Estimates for ideal, clean interfaces

| formula | method | remark | work of separation [J/m²] |
|---|---|---|---|
| monoclinic Co2Al9(001) on top of orthorhombic NiSi(111) | ML-estimated r2SCAN+rVV10 | - | 3.4 |
| Pnma NiGe(001) on Pnma ThS2(001) | ML-estimated r2SCAN+rVV10 | this method failed a lab check: work of separation | 1.1 |
| orthorhombic Rb2P3(111) on top of hexagonal CdS(10-10) | ML-estimated r2SCAN+rVV10 | - | 0.6 |
| tetragonal Ba2ZnN2(001) on top of hexagonal AlN(10-10) | ML-estimated r2SCAN+rVV10 | - | 1.7 |
| cubic HfC(100) on top of cubic TbNiSb(100) | ML-estimated r2SCAN+rVV10 | this method failed a lab check: work of separation | 2 |
| Pnma ScAlO3(001) on R-3m RbLaS2(0001) | ML-estimated r2SCAN+rVV10 | - | 0.2 |
| Ga(010)/fluorite-type NiSi2(111) | ML-estimated r2SCAN+rVV10 | this method has passed no lab check, and failed one on pairs that react | 2 |
| orthorhombic TcP3(100) on top of orthorhombic ZnSiN2(010) | ML-estimated r2SCAN+rVV10 | - | 2 |
| hexagonal Hf5Al3N(10-10) on top of orthorhombic AgCuS(010) | ML-estimated r2SCAN+rVV10 | this method failed a lab check: work of separation | 2.9 |
| tetragonal InBi(001) on top of wurtzite-derived Mg2PN3(100) | ML-estimated r2SCAN+rVV10 | this method failed a lab check: work of separation | 0.5 |
| tetragonal CuAl2(101) on top of tetragonal MnF2(110) | ML-estimated r2SCAN+rVV10 | this method failed a lab check: work of separation | 0.9 |
| α-Al(100) on top of tetragonal SmSF(001) | ML-estimated r2SCAN+rVV10 | this method failed a lab check: work of separation | 1 |
| trigonal Si3N4(10-10) on top of orthorhombic Sr2Nb2O7(010) | ML-estimated r2SCAN+rVV10 | - | 1.8 |
| tetragonal Ir3Si(110) on top of monoclinic As2Te3(001) | ML-estimated r2SCAN+rVV10 | this method failed a lab check: work of separation | 3.1 |
| tetragonal Hf3Si2(110) on top of orthorhombic Y4C5(010) | ML-estimated r2SCAN+rVV10 | - | 3.8 |
| hexagonal InGaO3(11-20) on top of tetragonal CuAlSe2(101) | ML-estimated r2SCAN+rVV10 | - | 1.4 |
| orthorhombic SrSn(010) on top of cubic AlSb(111)B | ML-estimated r2SCAN+rVV10 | this method failed a lab check: work of separation | 1 |
| monoclinic Ni3Sn4(100) on top of orthorhombic BaPd(010) | ML-estimated r2SCAN+rVV10 | - | 1.6 |
| triclinic Nb2Se9(001) on top of cubic BaZrO3(100) | ML-estimated r2SCAN+rVV10 | - | 0.4 |
| orthorhombic CrB(111) on top of monoclinic Ni3Sn4(100) | ML-estimated r2SCAN+rVV10 | - | 3.2 |
| orthorhombic SiSe2(110) on top of cubic InP(100) | ML-estimated r2SCAN+rVV10 | - | 0.4 |
| monoclinic Nb2O5(100) on top of orthorhombic RbO(011) | ML-estimated r2SCAN+rVV10 | - | 0.5 |
| body-centered cubic V(100) on top of orthorhombic perovskite NaMgF3(001) | ML-estimated r2SCAN+rVV10 | this method failed a lab check: work of separation | 1 |
| P4/mbm Hf3Ge2(111) on Fm-3m Rh(110) | ML-estimated r2SCAN+rVV10 | - | 5.4 |
| body-centered cubic Mo(110) on top of cubic Ir3Ge7(110) | ML-estimated r2SCAN+rVV10 | - | 3.8 |
| monoclinic Ni3Sn4(20-1) on top of orthorhombic LaOS(111) | ML-estimated r2SCAN+rVV10 | this method failed a lab check: work of separation | 1.3 |
| Pm-3m NiAl(110) on Pnnm FeP2(101) | ML-estimated r2SCAN+rVV10 | this method failed a lab check: work of separation | 3.1 |
| tetragonal CsAgO(110) on top of zircon-type YVO4(100) | ML-estimated r2SCAN+rVV10 | - | 0.4 |
| cubic InAs(100) on top of skutterudite IrAs3(100) | ML-estimated r2SCAN+rVV10 | - | 1.8 |
| tetragonal PdHg(101) on top of rhombohedral Bi3Se4(0001) | ML-estimated r2SCAN+rVV10 | - | 0.6 |
| hexagonal MnBi(10-10) on top of tetragonal AlInAs2(112) [zincblende (110)] | ML-estimated r2SCAN+rVV10 | this method failed a lab check: work of separation | 1.1 |
| Cmcm TaB(010) on Fd-3m Gd2Ti2O7(100) | ML-estimated r2SCAN+rVV10 | this method failed a lab check: work of separation | 2.2 |